a-HfO$_{2}$–CoFe interface by ML-r²SCAN (remark: a learned potential made the glass; this method failed a lab check) → effective work function (EWF) 4.21 eV